- β-Al0.75In0.5Ga0.75O3/β-Al0.25In0.25Ga1.5O3 on β-Al0.5Ga1.5O3(001): an ML model of a dielectric-dependent hybrid+SOC (remark: this method failed a lab check) conduction band offset of β-Al0.25In0.25Ga1.5O3 with respect to β-Al0.75In0.5Ga0.75O3 0.0 eV
- ZrO2 (zirconia) [P4/n], oxygen self-interstitial (O_i): ML-r2SCAN with HSE06 band edges (remark: further charges may be stable) acceptor level (0/-) above Ev 2.3 eV
- amorphous Sn84Ge12In4 oxide: ML-r2SCAN with HSE06's shift (remark: a learned potential made the glass; this method failed a lab check) estimated Tauc gap 2.3 eV
- PbTi gate electrode on a-Al2O3, with 4.5 interfacial O atoms per nm²: ML-r²SCAN (remark: a learned potential made the glass; this method failed a lab check) Φm,eff 4.3 eV
- KBiO(SO4) [I-4]: ML-HSE electronic contribution to the dielectric constant 3.1
- a-SiBOxNy (Si:B = 58:42, O:N = 65:35): ML-r²SCAN (remark: a learned potential made the glass) static relative permittivity εr 4.7
- a-Ga0.78Sc0.22O1.5: ML-r²SCAN (remark: a learned potential made the glass) formation energy per atom -2.5 eV atom⁻¹
- Ca2(GaO3)I [P-3m1]: ML-HSE estimated band gap 3.3 eV
- InGa3O6 [R3]: ML-r²SCAN electronic part of the relative permittivity at the r²SCAN level 4.2
- 1L-MoS2/TiC(100): ML-r2SCAN+rVV10 unrelaxed work of adhesion 0.5 J/m^2
- Sn3S4 [P-3m1]: ML-r²SCAN estimated band gap 0.0 eV
- Ni2VO4 [Pnma]: ML-HSE estimated band gap 2.6 eV